Calculated results with some random noise added

[approximate HSE06] alpha-aluminum oxide, Hf_Al–Mg_Al complex: binding energy Eb for Hf_Al (q = +1) + Mg_Al (q = -1) → (Hf_Al–Mg_Al) (q = 0) (> 0 is attractive) = 0.26 eV
[approximate HSE06] hexagonal germania, Al_Ge–Al_Ge complex: binding energy Eb for n-type limit, EF = Ec (> 0 is attractive) = -0.95 eV
[approximate HSE06] monoclinic hafnia (P21/c), Si_Hf–F_i complex (remark: Si_Hf–F_i can rearrange into a lower defect; F_i can rearrange into a lower defect): binding energy Eb for Si_Hf (q = 0) + F_i (q = -1) → (Si_Hf–F_i) (q = -1) (> 0 is attractive) = 0.38 eV
[approximate HSE06] HfSiO4 (I41/amd), P on Si's site next to a vacancy of Si (remark: P_Si–v_Si can rearrange into a lower defect; v_Si can rearrange into a lower defect): binding energy Eb for P_Si (q = +1) + V_Si (q = -1) → (P_Si–V_Si) (q = 0) (> 0 is attractive) = 0.55 eV
[approximate HSE06] 4H-silicon carbide, H_i–O_i complex: binding energy Eb for H_i (q = +1) + O_i (q = 0) → (H_i–O_i) (q = +1) (> 0 is attractive) = 1.33 eV
[approximate HSE06] C (Fd-3m), Mg on C's site next to Sn on C's site: binding energy Eb for neutral pair from neutral constituents (> 0 is attractive) = 5.62 eV
[approximate HSE06] α-quartz silica, C_O–F_O complex (remark: C_O–F_O(-1) has rearranged away from the named sites): binding energy Eb for C_O (q = 0) + F_O (q = -1) → (C_O–F_O) (q = -1) (> 0 is attractive) = 4.93 eV
[approximate HSE06] zinc-blende GaAs (F-43m), Zn on Ga's site next to interstitial H: binding energy Eb for neutral pair from neutral constituents (> 0 is attractive) = 2.37 eV
[approximate HSE06] rutile TiO2 (P42/mnm), vacancy of O next to a vacancy of O (remark: sensitive to the host's soft mode): binding energy Eb for Fermi level at the host's own trapped electron's level (> 0 is attractive) = -0.06 eV
[approximate HSE06] wurtzite ZnO (P63mc), interstitial H next to interstitial H: binding energy Eb for H_i (q = +1) + H_i (q = +1) → (H_i–H_i) (q = +2) (> 0 is attractive) = -0.32 eV
[approximate HSE06] zinc-blende InP (F-43m), P on In's site next to Sn on In's site: binding energy Eb for P_In (q = +1) + Sn_In (q = +1) → (P_In–Sn_In) (q = +2) (> 0 is attractive) = -0.14 eV
[approximate HSE06] cubic Y2O3 (Ia-3), Ge on Y's site next to a vacancy of O: binding energy Eb for Ge_Y (q = +1) + V_O (q = +2) → (Ge_Y–V_O) (q = +3) (> 0 is attractive) = 0.54 eV